ML-r2SCAN+rVV10 gives melt-quenched amorphous Al2O3-SiO2 (molar ratio 92.3:7.7) (remark: a learned potential made the glass) a formation energy of -3.21 eV/atom.
ML-r2SCAN+rVV10 gives melt-quenched amorphous C65Rh35 (2.306 g/cc) (remark: a learned potential made the glass) a formation energy of 0.45 eV/atom.
ML-r2SCAN+rVV10 predicts that melt-quenched amorphous Zr0.62Si0.21La0.17O0.77N0.77 (remark: a learned potential made the glass) has a formation energy of -2.52 eV/atom.
ML-r2SCAN predicts that melt-quenched amorphous Co47B42Ni11 (remark: a learned potential made the glass) has a formation energy of -0.05 eV/atom.
ML-r2SCAN+rVV10 gives melt-quenched amorphous Si0.74B0.13La0.13O1.55N0.21 (remark: a learned potential made the glass) a formation energy of -2.76 eV/atom.
ML-r2SCAN+rVV10 predicts that melt-quenched amorphous Te59La37Ag4 (remark: a learned potential made the glass) has a formation energy of -1.29 eV/atom.
ML-r2SCAN+rVV10 gives melt-quenched amorphous Si0.71Al0.18B0.11O1.72N0.09 (remark: a learned potential made the glass) a formation energy of -2.83 eV/atom.
ML-r2SCAN+rVV10 gives melt-quenched amorphous La2O3-SiO2-GeO2-ZrO2 (molar ratio 56.2:21.9:17.2:4.7) (remark: a learned potential made the glass) a formation energy of -3.45 eV/atom.
ML-r2SCAN+rVV10 predicts that melt-quenched amorphous In2O3-Ga2O3-SnO2 (36 mol% Ga2O3 and 24.6 mol% SnO2, balance In2O3) (remark: a learned potential made the glass) has a formation energy of -1.86 eV/atom.
ML-r2SCAN+rVV10 predicts that melt-quenched amorphous Te76Sn16Sb8 (remark: a learned potential made the glass) has a formation energy of 0.01 eV/atom.
ML-r2SCAN+rVV10 gives amorphous Si60Al24Sb12Mo4 oxide (remark: a learned potential made the glass) a formation energy of -2.79 eV/atom.
ML-r2SCAN+rVV10 gives melt-quenched amorphous Ta2O5-ZrO2-TiO2 (molar ratio 73.9:17.4:8.7) (remark: a learned potential made the glass) a formation energy of -3.09 eV/atom.
ML-r2SCAN+rVV10 gives amorphous Mg43Bi40Al17 oxide (remark: a learned potential made the glass) a formation energy of -2.26 eV/atom.
ML-r2SCAN+rVV10 predicts that amorphous Si55N40P5 at 2.691 g/cm³ (remark: a learned potential made the glass) has a formation energy of -0.62 eV/atom.
ML-r2SCAN+rVV10 gives melt-quenched amorphous SiO2-ZnO-La2O3 (molar ratio 71.7:19.6:8.7) (remark: a learned potential made the glass) a formation energy of -2.93 eV/atom.
ML-r2SCAN predicts that a-Ni75Si21P4 (remark: a learned potential made the glass) has a formation energy of -0.32 eV/atom.
ML-r2SCAN+rVV10 predicts that melt-quenched amorphous Si0.67Ba0.22Ca0.11O0.73N0.62 (remark: a learned potential made the glass) has a formation energy of -2.22 eV/atom.
ML-r2SCAN+rVV10 gives melt-quenched amorphous Hf0.86Lu0.14O0.77N0.77 (remark: a learned potential made the glass) a formation energy of -2.71 eV/atom.
ML-r2SCAN+rVV10 predicts that melt-quenched amorphous B2O3-Ta2O5-La2O3 (molar ratio 81:10:9) (remark: a learned potential made the glass) has a formation energy of -2.71 eV/atom.
ML-r2SCAN predicts that a-Cu80Si16Co4 (remark: a learned potential made the glass) has a formation energy of 0.02 eV/atom.
ML-r2SCAN gives a-Fe63Co17B14Zr6 (remark: a learned potential made the glass) a formation energy of 0.02 eV/atom.
ML-r2SCAN+rVV10 gives melt-quenched amorphous Te86As9Ge5 (remark: a learned potential made the glass) a formation energy of 0.12 eV/atom.
ML-r2SCAN+rVV10 gives amorphous Si68Al32 oxynitride with 38% N (remark: a learned potential made the glass) a formation energy of -2.23 eV/atom.
ML-r2SCAN+rVV10 gives melt-quenched amorphous Y0.84La0.16O0.91N0.39 (remark: a learned potential made the glass) a formation energy of -3.06 eV/atom.